At the ML-r2SCAN level, amorphous Ti56Ge29Al15 oxide (remark: a learned potential made the glass) shows a static dielectric constant of 16.0. At the ML-r2SCAN level, amorphous 83.8TiO2·11.7B2O3·4.5PbO (remark: a learned potential made the glass) shows a static dielectric constant of 23.6. According to ML-r2SCAN, amorphous Cu43B25Zr22P10 oxide (remark: a learned potential made the glass) has a static dielectric constant of 11.3. According to ML-r2SCAN, amorphous Pb47Te18Se35 (remark: a learned potential made the glass) has a static dielectric constant of 31.3.